an ML model of a dielectric-dependent hybrid + spin-orbit coupling predicts that the interface of Na0.5Ag0.5TaO3 with SrTiO3 (substrate: KTaO3(001)) (remark: this method failed a lab check) has a band offset VBM(Na0.5Ag0.5TaO3) − VBM(SrTiO3) of 0.08 eV. an ML model of a dielectric-dependent hybrid + spin-orbit coupling predicts that the interface of Ba0.5Sr0.5Hf0.25Sn0.75O3 with BaZrO3 (substrate: K0.5Na0.5Ta0.75Nb0.25O3(001)) (remark: this method failed a lab check) has a band offset VBM(Ba0.5Sr0.5Hf0.25Sn0.75O3) − VBM(BaZrO3) of -0.31 eV. an ML model of a dielectric-dependent hybrid + spin-orbit coupling gives the interface of CaSnO3 with PbSn0.75Ti0.25O3 (substrate: NdScO3(001)) (remark: this method failed a lab check) a band offset VBM(CaSnO3) − VBM(PbSn0.75Ti0.25O3) of -1.37 eV. an ML model of a dielectric-dependent hybrid + spin-orbit coupling gives the interface of BaSnO3 with KNbO3 (substrate: Ba0.5Sr0.5ZrO3(001)) (remark: this method failed a lab check) a band offset VBM(BaSnO3) − VBM(KNbO3) of -0.63 eV. an ML model of a dielectric-dependent hybrid + spin-orbit coupling gives the interface of β-(Al0.375Ga0.625)2O3 with β-AlIn0.5Ga0.5O3 (substrate: β-Al0.75In0.25GaO3(−201)) (remark: this method failed a lab check) a band offset VBM(β-Al0.75Ga1.25O3) − VBM(β-AlIn0.5Ga0.5O3) of -0.35 eV. an ML model of a dielectric-dependent hybrid + spin-orbit coupling predicts that the interface of PbHfO3 with NaNb0.75Sb0.25O3 (substrate: SrTiO3(001)) (remark: this method failed a lab check) has a band offset VBM(PbHfO3) − VBM(NaNb0.75Sb0.25O3) of 1.17 eV. an ML model of a dielectric-dependent hybrid + spin-orbit coupling gives the interface of β-Al0.75In0.5Ga0.75O3 with β-Al1.25In0.25Ga0.5O3 (substrate: β-Ga2O3(010)) (remark: this method failed a lab check) a band offset VBM(β-Al0.75In0.5Ga0.75O3) − VBM(β-Al1.25In0.25Ga0.5O3) of 0.18 eV. an ML model of a dielectric-dependent hybrid + spin-orbit coupling gives the interface of K0.5Na0.5Ta0.5Nb0.5O3 with PbTiO3 (substrate: KTaO3(001)) (remark: this method failed a lab check) a band offset VBM(K0.5Na0.5Ta0.5Nb0.5O3) − VBM(PbTiO3) of -1.09 eV. an ML model of a dielectric-dependent hybrid + spin-orbit coupling predicts that the interface of LaAl0.75Sc0.25O3 with AgTaO3 (substrate: SrTiO3(001)) (remark: this method failed a lab check) has a band offset VBM(LaAl0.75Sc0.25O3) − VBM(AgTaO3) of -0.68 eV. an ML model of a dielectric-dependent hybrid + spin-orbit coupling gives the interface of β-Al0.5In0.25Ga1.25O3 with β-(Al0.25Ga0.75)2O3 (substrate: β-Al0.75Ga1.25O3(001)) (remark: this method failed a lab check) a band offset VBM(β-Al0.5In0.25Ga1.25O3) − VBM(β-Al0.5Ga1.5O3) of 0.09 eV. an ML model of a dielectric-dependent hybrid + spin-orbit coupling gives the interface of Ba0.5Sr0.5Zr0.25Ge0.75O3 with NaTaO3 (substrate: Na0.5Ag0.5TaO3(001)) (remark: this method failed a lab check) a band offset VBM(Ba0.5Sr0.5Zr0.25Ge0.75O3) − VBM(NaTaO3) of 0.38 eV. an ML model of a dielectric-dependent hybrid + spin-orbit coupling gives LaAl0.25In0.75O3/KTaO3 on GdScO3(001) (remark: this method failed a lab check) a band offset VBM(LaAl0.25In0.75O3) − VBM(KTaO3) of 0.35 eV. an ML model of a dielectric-dependent hybrid + spin-orbit coupling gives the interface of SrZr0.25Sn0.75O3 with Sr0.5Ca0.5SnO3 (substrate: GdScO3(001)) (remark: this method failed a lab check) a band offset VBM(SrZr0.25Sn0.75O3) − VBM(Sr0.5Ca0.5SnO3) of 0.08 eV. an ML model of a dielectric-dependent hybrid + spin-orbit coupling predicts that the interface of BaZr0.25Ge0.75O3 with YScO3 (substrate: K0.5Na0.5Ta0.25Nb0.75O3(001)) (remark: this method failed a lab check) has a band offset VBM(BaZr0.25Ge0.75O3) − VBM(YScO3) of -0.13 eV. an ML model of a dielectric-dependent hybrid + spin-orbit coupling gives the interface of PbHfO3 with SrTiO3 (substrate: PbTiO3(001)) (remark: this method failed a lab check) a band offset VBM(PbHfO3) − VBM(SrTiO3) of 0.60 eV. an ML model of a dielectric-dependent hybrid + spin-orbit coupling predicts that the interface of β-(Al0.75Ga0.25)2O3 with β-(Al0.375Ga0.625)2O3 (substrate: β-Ga2O3(001)) (remark: this method failed a lab check) has a band offset VBM(β-Al1.5Ga0.5O3) − VBM(β-Al0.75Ga1.25O3) of -0.22 eV.